According to ML-r2SCAN+rVV10, In8Te7S5 (space group Imm2) has a predicted energy gap of 1.17 eV.

According to ML-r2SCAN+rVV10 with HSE06 band edges, a fcc Al (110)/tetragonal TmOI (001) stack (remark: this method failed a lab check; 4f levels left out) has an n-SBH of 1.19 eV.

According to ML-r²SCAN, a Ba2MnTiO5(010) slab (space group Ima2) has an ionization potential of 3.51 eV.

At the ML-r2SCAN+rVV10 level, (ZrO2)0.91(SiO2)0.09 glass (remark: a learned potential made the glass) shows an elastic modulus of 134 GPa.